Estimated by a model fitted to DFT

* α-Al2O3 (R-3c), Zn on Al's site next to interstitial Na: ML-hybrid DFT (HSE06) (remark: shallow levels aren't counted) ε(0/+) − E_v 0.61 eV
* rhombohedral lanthanum aluminum oxide (R-3c), Al_La-Mn_Al associate: ML-predicted hybrid DFT (HSE06) (remark: shallow levels aren't counted) ε(2-/-) − E_v 4.7 eV
* diamond cubic silicon (Fd-3m), Pd_Si-Sb_Si associate: ML-predicted hybrid DFT (HSE06) (remark: shallow levels aren't counted) ε(0/+) − E_v 0.52 eV
* baddeleyite-type hafnium dioxide, Cu_i-Li_i associate: estimated hybrid DFT (HSE06) (remark: shallow levels aren't counted) ε(0/2+) − E_v 4.52 eV